Estimates from a network trained on simulations for possibly hypothetical materials

crystal, theory, remark, n-type barrier height [eV]
monolayer WSe2 on HfN(100), ML-r2SCAN+rVV10 with HSE06 band edges, this method failed a lab check, 0.42